Estimates, from a fitted model

For each compound: ML-estimated Debye temperature θ_D [kelvin]; ML-estimated thermal conductivity [W/(m K)]; ML-estimated compression modulus [GPa]; ML-estimated highest phonon frequency [wavenumbers]
Sr2Mn2CaAs2O2 (I4/mmm, no. 139) | 270, 2.4, 59, 435
CeCaCr2O8 | 380, 2.7, 90, 915
Os0.26Pd0.74 (P63/mmc) | 340, 54, 230, 228
Cr0.6Mn0.54B0.06Fe0.6Co0.6Ni0.6O4 | 510, 4.1, 180, 712
CeGe2Pt | 250, 12, 110, 233
BaCaLaO4 | 360, 1.6, 90, 586
Hf0.27Nb0.73 | 210, 19, 150, 203
HgGa2Te4 | 180, 1.3, 32, 215
CeNiSi1.94Bi0.06 | 390, 12, 120, 410
InAsH2 | 230, 5.7, 23, 2213
ScPd2Al | 280, 28, 140, 277
K3Ge3YAu16 | 150, 13, 80, 211
Sc0.2Ta0.8 | 220, 16, 150, 227
Ba2Mg0.99B0.01Ir4Si4 | 280, 5.3, 120, 480
SmAsSe | 280, 1.9, 80, 223
ScPdNi2 | 370, 39, 150, 263
LaCuTl4 | 150, 19, 52, 147
HoGePd4 | 260, 15, 140, 258
Hf5Sn1.56Ge1.44 (P63/mcm, no. 193) | 260, 7.7, 130, 248
Zr2TiAl3Co2Mo | 440, 11, 140, 378
Mg0.62Kr0.38 | 290, 25, 36, 291
W3P7 | 550, 17, 220, 524
Ga2Os | 410, 7.7, 200, 286
Ag0.33Te0.67 | 170, 6.5, 47, 160